Estimates, from a fitted model

# ML-estimated energy of formation [eV per atom]; ML-estimated total thermal conductivity [W/mK]; ML-estimated Young's modulus E [GPa]; ML-estimated volume per atom [Å³]
Li2H2SeS5 -0.48 1.48 20 18.7
rubidium calcium nitride RbCaN -0.48 2.51 43 23
NaSe2Ag3 -0.42 0.356 35 22
cesium bismuth bromide CsBi2Br7 -1.0 0.285 15 36
Fe2PbSe2Br4 -0.64 0.84 25 27
palladium antimonide PdSb3 -0.28 12.1 90 25
AgS2 -0.09 9.1 45 19.6
Fe2Pd6Ag intermetallic -0.13 54 150 14.6
praseodymium tungsten oxide Pr2W2O7 -2.9 3.21 190 13.0
Mg(IO4)2 (#164) -0.68 3.41 60 14.2
Yb2InO2F5 -3.6 2.82 140 12.8
Rb3YCd2Cu4O9 -1.5 2.18 110 14.6
titanium germanide Ti4Ge -0.40 10.1 170 16.7
chromium silicide Cr3Si2 -0.31 5.8 290 12.2
CuSeO4 (copper selenate) -0.8 3.10 76 12.3
ClF5 -0.71 1.09 13 15.0